Rough figures, taken from calculations and perturbed at random.

When a (10-14) grain boundary in Ru, second form, with its tight atom taken out is treated with approximate r2SCAN (VASP, on a learned potential's structure, cutoff ev: 450, mesh ang: 45, semicore: True), the segregation energy normalised per defect is about -2.50 eV.
For the fluorine-strontium pair (F(O)–Sr(Hf)) in HfO2 (hafnium dioxide) (Pca21, #29) (remark: the host may rearrange around F_O–Sr_Hf(+1)), approximate PBE0 gives the (+/-) CTL above the VBM as about 1.11 eV.
In approximate DFT-HSE06, the binding energy E_b (energy released on pairing) for neutral pair from neutral constituents associated with the nitrogen-zinc pair (N(As)–Zn(Ga)) in ZB gallium(III) arsenide is about 0.5 eV.
For reference, the approximate HSE06 + spin-orbit coupling conduction band offset ΔE_c (positive if lower in In0.5625Al0.4375As0.4375P0.5625) for the In0.5625Al0.4375As0.4375P0.5625–In0.25Ga0.75As0.75P0.25 heterointerface (substrate: GaAs(001)) is -0.47 eV.
